According to ML-DFT (r2SCAN), a (001)-oriented surface of K5GaGe2 (P2_1/m) has a surface energy γ of 0.20 J/m^2.